Q: What does ML-r2SCAN+rVV10 give for a film of rhombohedral NaInS2(10-14) on tetragonal LaOF(100)?
A: The interface dipole Δ is 1.39 eV.

Q: What does ML-r2SCAN+rVV10 give for a film of rhombohedral Sb(0001) on cubic Lu2O3(110)?
A: The interface dipole Δ is 0.89 eV.

Q: What does ML-r2SCAN+rVV10 give for a film of wurtz-stannite AgCd2GaS4(100) on rhombohedral B6P(10-11)?
A: The interface dipole Δ is -0.64 eV.

Task: estimate the ML-r2SCAN+rVV10 result for a film of trigonal Mg3Nb6O11(11-20) on marcasite-type OsSb2(110).
Answer: interface dipole Δ -0.77 eV

Q: What does ML-r2SCAN+rVV10 give for a film of B2 PrMg(110) on orthorhombic InGaN2(010) [wurtzite (10-10)]?
A: The interface dipole Δ is -0.71 eV.

Task: estimate the ML-r2SCAN+rVV10 result for a film of hcp Er(0001) on 4H SiC(0001)B, fit 4.
Answer: interface dipole Δ -0.98 eV

Q: What does ML-r2SCAN+rVV10 give for Pm-3m KTaO3(100) on R-3m Bi2Te3(0001)?
A: The interface dipole Δ is -0.65 eV.

Task: estimate the ML-r2SCAN+rVV10 result for Pm-3m HoHg(110) on Fd-3m Si(100).
Answer: interface dipole Δ -0.90 eV